Rough figures, taken from calculations and perturbed at random

formula, symmetry, system, method, remark, result
hexagonal La2O3, P-3m1, nearest-neighbour pair of F on the O sublattice and a single La vacancy, approximate HSE06, the host may rearrange around F_O–v_La(+1); the host may rearrange around F_O–v_La(0); F_O–v_La can rearrange into a lower defect, transition level above valence band (+1/0) 0.46 eV
InP, F-43m, "S migration by the vacancy mechanism, zinc-blende, on P's site, paired with a vacancy of P, charge 0", approximate r2SCAN, -, kinetic barrier to long-range diffusion (in all three dimensions) 2.68 eV
zinc-blende GaAs, -, Ga replacing an As atom, approximate HSE06, -, transition level above valence band (+1/0) -0.09 eV
"Hf0.5Zr0.5O2 in hafnia's polar orthorhombic form, with Hf and Zr in alternate (001) planes", -, C on O's site next to Y on Zr's site, approximate HSE06, the host may rearrange around C_O–Y_Zr(+3), +3/+2 ionization level above the VBM 3 eV